Machine-learning estimates, not calculations

{"formula": "α2-Ti3Al(0001)/bcc V(110) junction", "xc": "ML-estimated r2SCAN+rVV10", "work of separation per unit area [J/m^2]": 4.75}
{"formula": "Mo(110) on OsB2(210) (ruthenium diboride structure)", "xc": "ML-estimated r2SCAN+rVV10", "remark": "this method has passed no lab check, and failed one on pairs that react", "interface separation energy [J/m^2]": 4.55}
{"formula": "fcc Ag(110)/hexagonal Ru(0001) junction", "xc": "ML-estimated r2SCAN+rVV10", "work of separation per unit area [J/m^2]": 2.77}
{"formula": "hexagonal Ti(10-11)/rock-salt LiF(100) junction", "xc": "ML-estimated r2SCAN+rVV10", "remark": "this method failed a lab check: work of separation", "work of separation per unit area [J/m^2]": 0.74}
{"formula": "tetragonal Pd4S(100)/cubic SrCl2(111) junction", "xc": "ML-estimated r2SCAN+rVV10", "remark": "this method failed a lab check: work of separation", "work of separation per unit area [J/m^2]": 0.66}
{"formula": "cubic TiN(100)/B2 YAg(110) junction", "xc": "ML-estimated r2SCAN+rVV10", "work of separation per unit area [J/m^2]": 1.85}
{"formula": "hexagonal Hf5Ge3(0001)/trigonal La2O2S(0001) junction", "xc": "ML-estimated r2SCAN+rVV10", "remark": "this method failed a lab check: work of separation", "work of separation per unit area [J/m^2]": 1.69}
{"formula": "Pd(001) on PbWO4(001) (scheelite structure)", "xc": "ML-estimated r2SCAN+rVV10", "remark": "this method failed a lab check: a work of adhesion's change between two substrates", "interface separation energy [J/m^2]": 0.94}
{"formula": "cubic ZrB12(110)/cubic Ta3Al2C(110) junction", "xc": "ML-estimated r2SCAN+rVV10", "work of separation per unit area [J/m^2]": 4.41}
{"formula": "orthorhombic AlGaN2(010) [wurtzite (10-10)]/chalcopyrite CuAlTe2(103) junction", "xc": "ML-estimated r2SCAN+rVV10", "work of separation per unit area [J/m^2]": 0.98}
{"formula": "tetragonal Pb2ZrTiO6(110) [perovskite (100)]/hexagonal KSnAs(10-10) junction", "xc": "ML-estimated r2SCAN+rVV10", "work of separation per unit area [J/m^2]": 0.88}
{"formula": "Cr(110) on NaCl(110) (rock salt structure)", "xc": "ML-estimated r2SCAN+rVV10", "remark": "this method failed a lab check: a work of adhesion's change between two substrates", "interface separation energy [J/m^2]": 0.73}
{"formula": "Pm-3m YZn(100) on Pbcn Mo2C(101)", "xc": "ML-estimated r2SCAN+rVV10", "work of separation per unit area [J/m^2]": 3.83}
{"formula": "tetragonal HfO2(100)/rhombohedral B(11-20) junction", "xc": "ML-estimated r2SCAN+rVV10", "work of separation per unit area [J/m^2]": 2.56}
{"formula": "orthorhombic TlI(010)/hexagonal GaN(10-10) junction", "xc": "ML-estimated r2SCAN+rVV10", "work of separation per unit area [J/m^2]": 0.79}
{"formula": "P63/mmc Zr3Al3C5(0001) on R-3m RbTmO2(10-14)", "xc": "ML-estimated r2SCAN+rVV10", "remark": "this method failed a lab check: work of separation", "work of separation per unit area [J/m^2]": 1.52}
{"formula": "spinel Co3O4(100)/tetragonal Cu2CdGeSe4(001) junction", "xc": "ML-estimated r2SCAN+rVV10", "work of separation per unit area [J/m^2]": 1.45}
{"formula": "tetragonal Nb3Si2(110)/trigonal MgI2(0001) junction", "xc": "ML-estimated r2SCAN+rVV10", "remark": "this method failed a lab check: work of separation", "work of separation per unit area [J/m^2]": 0.46}
{"formula": "R-3m PtCoO2(0001) on Fd-3m LiGa(111)", "xc": "ML-estimated r2SCAN+rVV10", "work of separation per unit area [J/m^2]": 4.1}
{"formula": "cubic ZnSe(100)/cubic MgS(100) junction", "xc": "ML-estimated r2SCAN+rVV10", "work of separation per unit area [J/m^2]": 0.4}
{"formula": "AlB2-type YSi2(10-11)/bcc Cr(110) junction", "xc": "ML-estimated r2SCAN+rVV10", "work of separation per unit area [J/m^2]": 3.05}
{"formula": "cubic Ir3Ge7(110)/rock-salt NaH(100) junction", "xc": "ML-estimated r2SCAN+rVV10", "remark": "this method failed a lab check: work of separation", "work of separation per unit area [J/m^2]": 0.9}
{"formula": "R-3 Mo3Te4(01-12) on P-3m1 MgI2(0001)", "xc": "ML-estimated r2SCAN+rVV10", "remark": "this method failed a lab check: work of separation", "work of separation per unit area [J/m^2]": 0.15}
{"formula": "R-3m Bi(01-12) on Pnma Co2Si(001)", "xc": "ML-estimated r2SCAN+rVV10", "work of separation per unit area [J/m^2]": 1.99}
{"formula": "cubic Co2MnSi(110)/hexagonal TaSi2(10-10) junction", "xc": "ML-estimated r2SCAN+rVV10", "work of separation per unit area [J/m^2]": 3.5}
{"formula": "orthorhombic Cu3Ge(001)/β-Mo2N(001) junction", "xc": "ML-estimated r2SCAN+rVV10", "work of separation per unit area [J/m^2]": 2.73}
{"formula": "tetragonal PdHg(111)/kesterite Cu2ZnGeTe4(001) junction", "xc": "ML-estimated r2SCAN+rVV10", "remark": "this method failed a lab check: work of separation", "work of separation per unit area [J/m^2]": 1.62}
{"formula": "cubic LaSe(100)/cubic TaC(100) junction", "xc": "ML-estimated r2SCAN+rVV10", "work of separation per unit area [J/m^2]": 1.39}
{"formula": "Pm-3m NbRh3(110) on P63/mmc MoS2(0001)", "xc": "ML-estimated r2SCAN+rVV10", "remark": "this method failed a lab check: work of separation", "work of separation per unit area [J/m^2]": 1.82}
{"formula": "bcc Nb(110)/rock-salt NaI(110) junction", "xc": "ML-estimated r2SCAN+rVV10", "remark": "this method failed a lab check: work of separation", "work of separation per unit area [J/m^2]": 0.74}
{"formula": "Ce(001) bonded to NiSi2(110)", "xc": "ML-estimated r2SCAN+rVV10", "remark": "this method has passed no lab check, and failed one on pairs that react", "interface separation energy [J/m^2]": 3.32}
{"formula": "hexagonal WC(10-10)/tetragonal HfO2(001) junction", "xc": "ML-estimated r2SCAN+rVV10", "remark": "this method failed a lab check: work of separation", "work of separation per unit area [J/m^2]": 1.11}